Estimated by a model fitted to DFT

## tetragonal SrTiO3 (space group I4/mcm), Hf on Sr's site next to Mo on Sr's site
surrogate HSE06 results
remark: shallow levels aren't counted
(2+/+) double donor level above the valence band: 3.19 eV

## HfSiO4 (space group I41/amd), Fe on Hf's site next to Re on Si's site
ML-predicted HSE06 results
pairing energy for neutral defects (positive if bound): 3.68 eV